Approximate values from a learned model for possibly hypothetical materials (not calculations).

| Formula | Space group | Functional | Plasma frequency ωp [eV] |
|---|---|---|---|
| Zr6MnAl2 | P3m1, trigonal | ML-r²SCAN | 2.0 |
| CrMn3Ge | Cm, monoclinic | ML-r²SCAN | 2.3 |
| Ti8Al4CN3 | P-3m1, trigonal | ML-r²SCAN | 3.1 |
| Ni5Zr3 | Cmmm, orthorhombic | ML-r²SCAN | 3.4 |